Machine-learning estimates, not calculations

Na₃P(10-10)/HfS₃(001) by surrogate r2SCAN+rVV10 => work of separation 0.38 J/m2
NbRh₃(110)/Hf₂Te(001) by surrogate r2SCAN+rVV10 => work of separation 2.96 J/m2
Fm-3m TbAs(100) on Pm-3m MgAu(111) by surrogate r2SCAN+rVV10 => work of separation 1.3 J/m2
hexagonal C(0001)/ScGe(010) by surrogate r2SCAN+rVV10 => work of separation 0.53 J/m2
AgBr(100)/CuCl(110) by surrogate r2SCAN+rVV10 => work of separation 0.3 J/m2
PtSn(10-10)/CaCd₂P₂(10-11) by surrogate r2SCAN+rVV10 (remark: this method failed a lab check: work of separation) => work of separation 1 J/m2
Co₂B(110)/bcc W(110) by surrogate r2SCAN+rVV10 => work of separation 5.53 J/m2
Ru₂Si(100)/Ag(110) by surrogate r2SCAN+rVV10 => work of separation 2.95 J/m2
tetragonal YSi₂(103)/CuAl₂(211) by surrogate r2SCAN+rVV10 => work of separation 1.91 J/m2
AlF₃(11-20)/BeS(110) by surrogate r2SCAN+rVV10 => work of separation 0.84 J/m2
TiO₂(112) [I4₁/amd]/Cu₃TaSe₄(100) by surrogate r2SCAN+rVV10 => work of separation 0.4 J/m2
MoB(112) with a Re(0001) overlayer by surrogate r2SCAN+rVV10 (remark: this method has passed no lab check, and failed one on pairs that react) => work of separation 4.93 J/m2
BaAg₅(11-21)/hexagonal MoTe₂(0001) by surrogate r2SCAN+rVV10 (remark: this method failed a lab check: work of separation) => work of separation 0.71 J/m2
Ti(0001)/MgNb₂O₆(100) by surrogate r2SCAN+rVV10 (remark: this method failed a lab check: work of separation) => work of separation 3 J/m2
hexagonal Co(0001)/Ag₂O₃(110) by surrogate r2SCAN+rVV10 (remark: this method failed a lab check: work of separation) => work of separation 4.62 J/m2
WTe₂(001)/MoP(10-10) by surrogate r2SCAN+rVV10 => work of separation 0.51 J/m2